These calculated values have been blurred a little, so none is exact.

Approximate DFT-HSE06 (0/+) donor level below the conduction band for a Cl substitutional on O neighboring a Fe substitutional on Ga in beta-Ga2O3: about 1.4 eV.
When a Ga substitutional on Al neighboring an O self-interstitial in corundum (Al2O3) is treated with approximate DFT-HSE06, the (2−/0) transition level below the conduction band is 3.77 eV.
Approximate DFT-HSE06 (3−/−) transition level below the conduction band for substitutional Al neighboring substitutional Si in cubic diamond (C): -0.3 eV.
In the case of As on Si's site next to As on Si's site in 4H-SiC (P63mc) (remark: a level of As_Si–As_Si(0) may be missing), the (0/2+) transition level below the conduction band from approximate DFT-HSE06 is about 0.35 eV.
The (−/0) acceptor level below the conduction band that approximate DFT-HSE06 assigns to substitutional B neighboring substitutional S in diamond (C) is about 0.7 eV.
The (4−/3−) transition level below the conduction band for a N substitutional on O neighboring a Sc vacancy in cubic Sc2O3, according to approximate DFT-HSE06, is 1.86 eV.
